The ML-estimated elastic constant C11 of Fe2.925Ca0.081Mg0.069Al1.9Si2.97Ge0.03O12 equals 301 gigapascals.
Hi all, just a reminder that the ML-estimated C_11 of C0.98B0.02 is 1034 GPa.